Estimates, from a fitted model

# ML-estimated ionization energy [electron volts]; ML-estimated Debye temperature [kelvins]; ML-estimated coefficient of thermal conductivity [W/(m K)]; ML-estimated band gap [eV]
Fm-3m K2LiTe6Pd 4.6 145 3.37 0.64
GeBr4Cu 6.6 149 0.71 2.6
Rb₄HgAs₂ (R3̄m, rhombohedral) 3.0 129 0.90 1.2
Ta₂NiS₁.₂₅O₃.₇₅ 6.4 350 3.28 1.4
NaGa₃Te₄.₉₉Se₀.₀₁ 5.6 154 1.04 1.5
ZnI 6.1 140 2.59 3.4
As8Cd6Mg3Na6 4.1 251 1.76 0.76
TeCl₂ 6.6 148 1.22 2.3
DyTl3I9Cl3 6.7 98.7 0.311 1.8
CCuI0.04NO0.1S0.9 5.7 241 1.95 3.7
GeH₅S₃CN₂ 6.4 249 1.63 2.9
CsPbSeCl₇ 7.3 138 0.412 2.9
Zn0.31Sn1.69O2 5.4 272 2.15 1.8
Co0.7Ni0.3PSe3 5.7 191 3.52 1.3